Within ML-r²SCAN, Y(SeO3)F [P21/c] is found to have an electronic permittivity of 3.37. N on S's site in SrMg2S3 [P-3m1] was studied in ML-r2SCAN with HSE06 band edges (remark: further charges may be stable), where its transition level above valence band (0/-1) equals 1.02 eV. Within ML-r²SCAN, amorphous Te13S49Sb38 (remark: a learned potential made the glass) is found to have a static dielectric constant of 27.3. Within ML-r2SCAN+rVV10, amorphous La2O3-SiO2 (41.3 mol% SiO2, balance La2O3) (remark: a learned potential made the glass) is found to have a Young's modulus of 78 GPa.